Machine-learning estimates, not calculations

estimated r²SCAN+rVV10 predicts that Fd-3m NdPt2(110) on P42/mnm Ti2N(111) has a work per unit area to separate the interface into two free surfaces of 3.72 J/m².

estimated r²SCAN+rVV10 gives CoAl (100) on a SnO2 (110) substrate (remark: this method failed a lab check: work of separation) a work per unit area to separate the interface into two free surfaces of 2.87 J/m².

estimated r²SCAN+rVV10 gives Fm-3m DyH2(111) on F-43m BP(111)A (remark: this method failed a lab check: work of separation) a work per unit area to separate the interface into two free surfaces of 2.37 J/m².

estimated r²SCAN+rVV10 predicts that SiO2 (001) [I-42d] on an AlAsO4 (01-12) substrate has a work per unit area to separate the interface into two free surfaces of 2.28 J/m².

estimated r²SCAN+rVV10 predicts that the interface between K (110) and fluorite-type CaF2 (111) (remark: this method failed a lab check: a work of adhesion's change between two substrates) has a reversible work per unit area to separate the interface into two free surfaces of 0.32 J/m².

estimated r²SCAN+rVV10 predicts that Ag3PO4 (100) on a SrHBr (001) substrate has a work per unit area to separate the interface into two free surfaces of 0.77 J/m².

estimated r²SCAN+rVV10 predicts that Te (10-10) on a RbDyS2 (10-14) substrate has a work per unit area to separate the interface into two free surfaces of 0.42 J/m².

estimated r²SCAN+rVV10 predicts that the interface between K (110) and B-terminated aluminium diboride-type YB2 (0001) (remark: this method has passed no lab check, and failed one on pairs that react) has a reversible work per unit area to separate the interface into two free surfaces of 1.93 J/m².

estimated r²SCAN+rVV10 predicts that TiC (100) on an YSi (001) substrate has a work per unit area to separate the interface into two free surfaces of 1.97 J/m².

estimated r²SCAN+rVV10 predicts that Mo2C (101) on a CdBr2 (0001) substrate (remark: this method failed a lab check: work of separation) has a work per unit area to separate the interface into two free surfaces of 0.68 J/m².

estimated r²SCAN+rVV10 predicts that Fm-3m NaCl(110) on I-42d CuAlSe2(101) has a work per unit area to separate the interface into two free surfaces of 0.44 J/m².

estimated r²SCAN+rVV10 predicts that HfTe2 (0001) on a Ti9Se2 (100) substrate has a work per unit area to separate the interface into two free surfaces of 1.6 J/m².

estimated r²SCAN+rVV10 predicts that Pm-3m VTc(110) on I4/mmm TiGa3(112) has a work per unit area to separate the interface into two free surfaces of 4.32 J/m².

estimated r²SCAN+rVV10 predicts that ZnF2 (100) on a BeO2H2 (001) substrate has a work per unit area to separate the interface into two free surfaces of 0.92 J/m².

estimated r²SCAN+rVV10 predicts that Im-3m Na(111) on P63/mmc K3Sb(10-10) (remark: this method failed a lab check: work of separation) has a work per unit area to separate the interface into two free surfaces of 0.39 J/m².

estimated r²SCAN+rVV10 predicts that La2Sn2O7 (100) on an AlGaN2 (100) [wurtzite (11-20)] substrate has a work per unit area to separate the interface into two free surfaces of 1.94 J/m².

estimated r²SCAN+rVV10 predicts that Li (100) on a Ca (111) substrate has a work per unit area to separate the interface into two free surfaces of 0.93 J/m².

estimated r²SCAN+rVV10 predicts that P42/mnm TaO2(110) on P63/mmc Pt2B(0001) has a work per unit area to separate the interface into two free surfaces of 2.02 J/m².

estimated r²SCAN+rVV10 predicts that the interface between Sr (111) and rock salt-type LiF (001) (remark: this method failed a lab check: a work of adhesion's change between two substrates) has a reversible work per unit area to separate the interface into two free surfaces of 0.24 J/m².

estimated r²SCAN+rVV10 gives Nb(110) on VC(110) (rock salt structure) (remark: this method has passed no lab check, and failed one on pairs that react) a reversible work per unit area to separate the interface into two free surfaces of 5.35 J/m².

estimated r²SCAN+rVV10 predicts that Ti6Ge5 (011) on a BaMg2As2 (0001) substrate (remark: this method failed a lab check: work of separation) has a work per unit area to separate the interface into two free surfaces of 1.36 J/m².

estimated r²SCAN+rVV10 predicts that Mo2B (001) on a HfIr3 (100) substrate has a work per unit area to separate the interface into two free surfaces of 6.88 J/m².

estimated r²SCAN+rVV10 gives Sr (10-10) on a RbI (100) substrate (remark: this method failed a lab check: work of separation) a work per unit area to separate the interface into two free surfaces of 0.23 J/m².

estimated r²SCAN+rVV10 gives P42/mnm TaO2(110) on Fm-3m PbS(111) (remark: this method failed a lab check: work of separation) a work per unit area to separate the interface into two free surfaces of 0.6 J/m².

estimated r²SCAN+rVV10 predicts that cubic CdSe (110) on an AlInAs2 (100) [zincblende (110)] substrate has a work per unit area to separate the interface into two free surfaces of 1.43 J/m².

estimated r²SCAN+rVV10 predicts that LuPd (110) on an In (101) substrate has a work per unit area to separate the interface into two free surfaces of 1.84 J/m².

estimated r²SCAN+rVV10 predicts that CuAl2 (211) on a Pt (100) substrate has a work per unit area to separate the interface into two free surfaces of 5.4 J/m².

estimated r²SCAN+rVV10 predicts that RbTbS2 (10-14) on a TbVO4 (100) substrate has a work per unit area to separate the interface into two free surfaces of 0.62 J/m².

estimated r²SCAN+rVV10 gives C2/m HgCdO2(100) on I4/mmm Dy2O2Te(101) a work per unit area to separate the interface into two free surfaces of 1.2 J/m².

estimated r²SCAN+rVV10 predicts that NdB6 (111) on a TiAl (001) substrate has a work per unit area to separate the interface into two free surfaces of 3.4 J/m².

estimated r²SCAN+rVV10 gives Y2BiO2 (001) on a cubic LaAlO3 (110) substrate (remark: this method failed a lab check: work of separation) a work per unit area to separate the interface into two free surfaces of 1.68 J/m².

estimated r²SCAN+rVV10 gives P63/mmc V2AlC(0001) on Fm-3m Co2FeGa(100) a work per unit area to separate the interface into two free surfaces of 5.21 J/m².